## barium sulfate (space group Pnma), nitrogen incorporated on the oxygen sublattice (NO), under the most favorable growth conditions for the defect
ML-r2SCAN with HSE06 band edges results
remark: further charges may be stable
formation energy at the VBM for charge state +2: 0.47 eV